Crystal	Symmetry	Case	Functional	Remark	Result
In0.25Ga0.75As/In0.9375Al0.0625As on Ge(110)	-	-	ML-HSE06 + SOC	this method failed a lab check	conduction band lineup (second layer measured from the first layer) -0.29 eV
Ag2Au8Al	C2/m	(20-1) surface	ML-r2SCAN meta-GGA	-	electron work function 4.88 eV
AlxGa1−xP (x = 0.5)/AlxGa1−xAs (x = 0.5) heterostructure on GaP(001)	-	-	ML-HSE06 + SOC	this method failed a lab check	conduction band lineup (second layer measured from the first layer) 0.07 eV
hexagonal BN(0001)/tetragonal YPO4(100) junction	-	-	ML-r2SCAN+rVV10	this method failed a lab check	work of interfacial separation 0.37 J m⁻²
TiN(100)/SnSe monolayer junction	-	-	ML-r2SCAN+rVV10 with HSE06 band edges	this method failed a lab check	n-type SBH 0.09 eV
amorphous ZrO2–TiO2–Al2O3 (89.2 mol% ZrO2, 8.2 mol% TiO2, 2.6 mol% Al2O3)	-	-	ML-r2SCAN meta-GGA	a learned potential made the glass	εs 23.5
PtAl2 on Ge(111)	-	-	ML-r2SCAN meta-GGA	-	specific interfacial energy 0.80 J m⁻²
BiSb3O20	P2, No. 3	-	ML-rev-vdW-DF2	-	predicted Eg 0.75 eV
K2LiTl3Zn3Se6	C2/m, No. 12	selenium antisite on the lithium site	ML-HSE06 hybrid DFT	further charges may be stable	transition level ε(+1/0) measured from the VBM 0.57 eV
BeTe(001)–CrSi interface	-	-	ML-r2SCAN meta-GGA	-	specific interfacial energy 1.96 J m⁻²
SrSnO3/Ba0.5Sr0.5Hf0.75Ti0.25O3 heterostructure on CaZrO3(001)	-	-	an ML model of a dielectric-dependent hybrid + SOC	this method failed a lab check	valence band lineup (first layer measured from the second layer) -0.43 eV
amorphous TiO2–Nb2O5–BaO–SiO2 (53.7 mol% TiO2, 22 mol% Nb2O5, 12.2 mol% BaO, 12.2 mol% SiO2)	-	-	ML-r2SCAN meta-GGA	a learned potential made the glass	εs 21.7
Gd3Si5 on BeTe(001)	-	-	ML-r2SCAN meta-GGA	-	specific interfacial energy -0.08 J m⁻²
Y4ZnSn3	Pmm2, No. 25	-	ML-r2SCAN meta-GGA	-	K0 69 GPa
GaN(000-1)–ZrAl3 interface	-	-	ML-r2SCAN meta-GGA	-	specific interfacial energy -0.14 J m⁻²
FePtNbO6	P-31c	(0001) surface, from the bulk band edges	ML-r2SCAN+U	-	ionization potential (IP) 7.87 eV
LaNb3O6	P6322	-	ML-r2SCANh	-	ε∞ 7.81
cubic Li2S(111) grown on tetragonal ZnP2(001)	-	-	ML-r2SCAN+rVV10 with HSE06 band edges	-	valence band lineup (film measured from the substrate) -1.25 eV
SrCu2Se2	Pnma	-	ML-HSE06 with spin-orbit coupling where it matters, averaged at 300 K, over all directions	-	average hole effective mass (HSE06) 0.60 m0
W2C(111)/Ta(110) interface	-	-	ML-r2SCAN+rVV10	this method failed a lab check	work of separation (WoS) 4.61 J m⁻²
β-Sc2O3/β-AlInxGa1−xO3 (x = 0.5) heterostructure on β-In0.25Ga1.75O3(010)	-	-	an ML model of a dielectric-dependent hybrid + SOC	this method failed a lab check	conduction band lineup (second layer measured from the first layer) -1.32 eV
P-3m1 TiTe2(0001) on Fd-3m MgAl2O4(110)	-	-	ML-r2SCAN+rVV10	this method failed a lab check	work of interfacial separation 0.33 J m⁻²
ordered Mg0.5Cd0.5O	Cm, No. 8	carbon-on-oxygen substitution	ML-r2SCAN with HSE06 band edges	further charges may be stable	acceptor ionization energy (0/-1) 2.51 eV
Co(0001)/GaTe monolayer junction	-	-	ML-r2SCAN+rVV10 with HSE06 band edges	this method failed a lab check	n-type SBH 0.57 eV